At the ML-r2SCAN level, Ta3TlSe2O14 in P21/m shows a predicted slope of the minimum direct gap vs. ln(V/V0) of 1.33 eV.